Machine-learning estimates, not calculations

Q: What does ML-r2SCAN+rVV10 give for the B2 VTc(100)/rhombohedral MoB₂(101̄4) interface?
A: The work of separation is 4.61 J/m².

Task: estimate the ML-r2SCAN+rVV10 result for the TiO₂(100) [P4₂/mnm]/orthorhombic TlF(001) interface.
Answer: work of separation 0.3 J/m²

Q: What does ML-r2SCAN+rVV10 give for the tetragonal Ga₂AsP(001) [zincblende (100)]/cubic AlP(110) interface?
A: The work of separation is 1.24 J/m².

Q: What does ML-r2SCAN+rVV10 give for the tetragonal MoO₂(001)/cubic RbBr(100) interface (remark: this method failed a lab check: work of separation)?
A: The work of separation is 0.82 J/m².

Q: What does ML-r2SCAN+rVV10 give for the rutile RuO₂(110)/orthorhombic Ti₃B₄(001) interface?
A: The work of separation is 5.83 J/m².

Task: estimate the ML-r2SCAN+rVV10 result for the hexagonal Nb₃S₄(101̄0)/tetragonal Si₃Ge(112) [diamond structure (110)] interface (remark: this method failed a lab check: work of separation).
Answer: work of separation 1.8 J/m²

Task: estimate the ML-r2SCAN+rVV10 result for the orthorhombic Ti₃B₄(001)/monoclinic TaSe₃(001) interface.
Answer: work of separation 2.15 J/m²

Task: estimate the ML-r2SCAN+rVV10 result for Ni(001) on CaZrO3(001) (orthorhombic perovskite structure) (remark: this method failed a lab check: a work of adhesion's change between two substrates).
Answer: work of separation 1.68 J/m²

Q: What does ML-r2SCAN+rVV10 give for the tetragonal MoSi₂(101)/trigonal V₆C₅(0001) interface?
A: The work of separation is 4.4 J/m².

Task: estimate the ML-r2SCAN+rVV10 result for the cubic Ca(100)/hexagonal Pt₂Si₃(101̄0) interface.
Answer: work of separation 2.57 J/m²

Q: What does ML-r2SCAN+rVV10 give for Cu(001) on Ta2C(0001) (anti-CdI2 structure) (remark: this method has passed no lab check, and failed one on pairs that react)?
A: The work of separation is 4.74 J/m².

Q: What does ML-r2SCAN+rVV10 give for the CsCl-type PrHg(111)/cubic YIr₂(111) interface?
A: The work of separation is 3.93 J/m².

Q: What does ML-r2SCAN+rVV10 give for Ga(010) in contact with C-terminated W₂C(110) (remark: this method has passed no lab check, and failed one on pairs that react)?
A: The work of separation is 2.24 J/m².

Q: What does ML-r2SCAN+rVV10 give for P4/nmm PaAs2(001) on Pm-3m VIr3(110)?
A: The work of separation is 3.55 J/m².

Q: What does ML-r2SCAN+rVV10 give for Pt₃Sn(111) in contact with BeO(101̄0) (remark: this method failed a lab check: a work of adhesion's change between two substrates)?
A: The work of separation is 0.56 J/m².

Task: estimate the ML-r2SCAN+rVV10 result for the cubic CdS(110)/PbFCl-type LaSF(101) interface.
Answer: work of separation 0.64 J/m²